hexagonal ZnBe$_2$Na$_3$P$_3$ (P-62m) by ML-r2SCAN+rVV10 and r2SCAN -> m* (hole polaron) 0.79 m_0